NaCe(SeO3)2 (P21/c) by ML-r2SCAN => hole density of states mass 23.8 m_e
SrSF (C2/m) by ML-r2SCAN => reflectance below the gap 0.085
monoclinic Zn5Ag2N2 (C2/m) by ML-r2SCAN+rVV10 => sunlight absorbed by an opaque piece 51.3 %
CuGeH30C27N3 (R-3) by ML-r2SCAN+rVV10 => cohesive energy 4.86 eV/atom